Rough figures, taken from calculations and perturbed at random

approximate HSE06 gives substitutional Li on the Ga site directly beside Ti occupying one Ga site in monoclinic Ga2O3 a pair binding energy at total charge +1 of 0.32 eV.
approximate r2SCAN gives P atom at an interstitial site, q = +5 in LaAlO3 (R-3c) (rhombohedral) (remark: r2SCAN's barrier changed by +0.54 eV from the smaller supercell to the larger, so it may not be converged in the cell's size) a migration enthalpy (in all three dimensions) of 1.45 eV.
approximate HSE06 gives a vacancy on the W sublattice with the O-on-S substitution as its nearest neighbour in 2H-WS2 (P63/mmc) a position of the 0/-1 level above the VBM of 0.29 eV.
approximate HSE06 gives the Mg_Si-N_C complex in 4H-SiC a binding energy (positive if they attract) (Mg_Si(0) + N_C(+1) → Mg_Si–N_C(+1)) of 1.2 eV.
approximate HSE06 gives substitutional F on the O site paired with a vacant O site at nearest-neighbour distance in rutile SnO2 (P42/mnm) a fixed-charge binding energy (q = +3) of -0.84 eV.
approximate HSE06 predicts that a nearest-neighbor pair of a hafnium vacancy and titanium in place of one hafnium atom in hafnon, HfSiO4 (remark: the host may rearrange around Ti_Hf–v_Hf(+2); the host may rearrange around Ti_Hf–v_Hf(+1)) has a transition level above valence band (+2/+1) of 1.14 eV.
approximate HSE06 predicts that a nearest-neighbor pair of a F atom at an interstitial site and a Si_Zr substitution in monoclinic ZrO2 (remark: some electrons of Si_Zr–F_i(-3) may be the host's own; Si_Zr–F_i can rearrange into a lower defect) has a -1/-3 ionization level above the VBM of 4.75 eV.
approximate HSE06 gives C on N's site in wurtzite AlN (P63mc) (remark: C_N(+4) may not be converged) a +4/+1 level relative to the VBM of 0.05 eV.
approximate HSE06 gives Sc on Hf's site next to Ti on Hf's site in HfO2 (Pca21) (remark: some electrons of Sc_Hf–Ti_Hf(-6) may be the host's own; Sc_Hf–Ti_Hf(-6) may not be converged) a transition level above valence band (-3/-6) of 6.22 eV.
approximate r2SCAN gives nickel migration by the interstitial mechanism in MgO (Fm-3m) (rock-salt, charge 0) a migration barrier (in all three dimensions) of 0.51 eV.
approximate HSE06 predicts that mobile interstitial Cu carrying total charge +1 in GaN (wurtzite) has a diffusion barrier (within the (0 0 1) plane) of 1.26 eV.
approximate HSE06 predicts that the Zn_Ga-H_i complex in zinc-blende GaAs has a neutral binding energy of 2.41 eV.
approximate HSE06 gives the nearest-neighbour configuration of a single Si interstitial and Bi occupying one Si site in silicon a transition level for 0/-1 relative to the VBM of 0.82 eV.
approximate HSE06 predicts that the nearest-neighbour pair of the C-on-Si substitution and the C-on-O substitution in alpha-quartz SiO2 (P3221) has a transition level below conduction band (+2/+1) of 5.67 eV.
approximate HSE06 predicts that the O_i-O_i pair in cubic Y2O3 (remark: O_i–O_i(-4) is lower with its parts further apart) has a ε(-2/-4) − E_V of 2.69 eV.
approximate HSE06 gives C on S's site next to P on S's site in molybdenite (MoS2) (P63/mmc) a neutral-state association energy of 0.84 eV.
approximate HSE06 gives Si on the Ga site paired with a Si atom occupying a Ga site in InGaZnO4 (P2/m) (an ordered alloy) a charge-neutral pair binding energy of 0.49 eV.
approximate HSE06 gives the first-neighbour pair formed by substitutional C on the N site and the V_O defect in orthorhombic Si2N2O an association energy for C_N(-1) + v_O(0) → C_N–v_O(-1) of 0.02 eV.
approximate HSE06 gives a nearest-neighbor pair of a V_N vacancy and O on the N site in c-BN (remark: O_N–v_N can rearrange into a lower defect; v_N can rearrange into a lower defect) a binding energy in the neutral charge state of 3.96 eV.
approximate HSE06 gives F substituting for O with Hf substituting for La as its nearest neighbour in hexagonal La2O3 (remark: a level of F_O(0) may be missing) a binding energy for F_O(0) + Hf_La(-1) → F_O–Hf_La(-1) of 0.33 eV.
approximate HSE06 predicts that a complex of the O monovacancy and the V_Sc defect at nearest-neighbour separation in cubic Sc2O3 (Ia-3) has a location of ε(-1/-2) above the valence band edge of 4.25 eV.
approximate HSE06 predicts that the Y_Ga–V_Ga complex carrying total charge -3 in GaSb (zinc-blende) (remark: The lowest form's or the saddle's largest moves, in the smaller cell and then in HSE06, add up to over 0.8 Å, so HSE06's value is less sure) has a diffusion barrier (in all three dimensions) of 2.22 eV.
approximate r2SCAN predicts that interstitial Ta [+1] in BAs (F-43m) (zinc-blende) has a rate-limiting migration barrier (in all three dimensions) of 2.76 eV.
approximate HSE06 gives the Ge interstitial [+2] in WSe2 (P63/mmc) (bulk 2H) (remark: r2SCAN's barrier changed by -0.14 eV from the smaller supercell to the larger, so it may not be converged in the cell's size) a migration energy (within the (0 0 1) plane) of 0.54 eV.
approximate HSE06 gives the Cl_O-Mg_Cu pair in cuprite Cu2O (remark: Cl_O–Mg_Cu(0) can rearrange into a lower defect; Cl_O–Mg_Cu can rearrange into a lower defect) a CBM-referenced depth of ε(0/-1) of -0.02 eV.
approximate HSE06 gives N on the Ge sublattice adjacent to one Bi atom in place of a host Ge atom in germanium an equilibrium binding energy at mid-gap of 1.53 eV.
approximate HSE06 predicts that silicon at a hafnium site beside a lanthanum atom occupying a zirconium site in HfZrO4 (Pc) (an ordered alloy) (remark: the host may rearrange around La_Zr–Si_Hf(+1)) has a +1/0 charge-state transition energy above the VBM of 0.78 eV.
approximate HSE06 gives an Al_In substitution next to substitutional Mo on the In sublattice in bixbyite In2O3 a binding energy of the neutral pair of 0.17 eV.